Machine-learning estimates, not calculations

## Hf (10-10)/ZrAl3 (001) interface
estimated r2SCAN+rVV10 results
work of separation: 3.44 J/m²

## MgGeAs2 (001)/Cu3TaTe4 (100) interface
estimated r2SCAN+rVV10 results
work of separation: 0.68 J/m²

## Ir(001) on Ti-ended Ti2AlC(0001) (211 MAX structure)
estimated r2SCAN+rVV10 results
remark: this method has passed no lab check, and failed one on pairs that react
work of separation: 6.98 J/m²

## Pm-3n Nb3Au(100) on Fm-3m ScS(100)
estimated r2SCAN+rVV10 results
work of separation: 2.11 J/m²